crystalline Mo3Rh/ZrO2 interface, with 4.5 O/nm² at the interface by ML-DFT-r2SCAN (remark: a learned potential made the glass) => unrelaxed Wad 3.00 J m-2
PtAl on amorphous Al2O3 by ML-DFT-r2SCAN (remark: a learned potential made the glass) => unrelaxed Wad 1.73 J m-2
crystalline TaW/ZrO2 interface, with 7 O/nm² at the interface by ML-DFT-r2SCAN (remark: a learned potential made the glass) => unrelaxed Wad 3.00 J m-2
Pt3Ga/Al2O3 interface by ML-DFT-r2SCAN (remark: a learned potential made the glass) => unrelaxed Wad 1.17 J m-2
crystalline Hf3MoC4/SiO2 interface by ML-DFT-r2SCAN (remark: a learned potential made the glass) => unrelaxed Wad 1.07 J m-2
largely disordered Ca3Lu on amorphous HfO2 by ML-DFT-r2SCAN (remark: a learned potential made the glass) => unrelaxed Wad 3.58 J m-2
crystalline Ta3YN4/HfO2 interface by ML-DFT-r2SCAN (remark: a learned potential made the glass) => unrelaxed Wad 1.83 J m-2
largely disordered PtTi/Al2O3 interface, with 2 O/nm² at the interface by ML-DFT-r2SCAN (remark: a learned potential made the glass) => unrelaxed Wad 3.34 J m-2
largely disordered BeIr/ZrO2 interface by ML-DFT-r2SCAN (remark: a learned potential made the glass) => unrelaxed Wad 3.24 J m-2
AgSi on amorphous ZrO2 by ML-DFT-r2SCAN (remark: a learned potential made the glass) => unrelaxed Wad 1.25 J m-2
crystalline Ag3Al on amorphous HfO2 by ML-DFT-r2SCAN (remark: a learned potential made the glass) => unrelaxed Wad 1.27 J m-2
CoTi/HfO2 interface, with 4.5 O/nm² at the interface by ML-DFT-r2SCAN (remark: a learned potential made the glass) => unrelaxed Wad 3.73 J m-2
largely disordered AuTi/HfO2 interface, with 2 O/nm² at the interface by ML-DFT-r2SCAN (remark: a learned potential made the glass) => unrelaxed Wad 3.49 J m-2
BiLa/Al2O3 interface, with 2 O/nm² at the interface by ML-DFT-r2SCAN (remark: a learned potential made the glass) => unrelaxed Wad 2.34 J m-2
Fe3Ru on amorphous SiO2 by ML-DFT-r2SCAN (remark: a learned potential made the glass) => unrelaxed Wad 1.24 J m-2
crystalline Ti3Tl/HfO2 interface by ML-DFT-r2SCAN (remark: a learned potential made the glass) => unrelaxed Wad 3.40 J m-2